Predictions of a model fitted to DFT for known or invented materials

ML-DFT (r2SCAN) gives HfTi2P (Cmcm) a shear modulus of 91 GPa.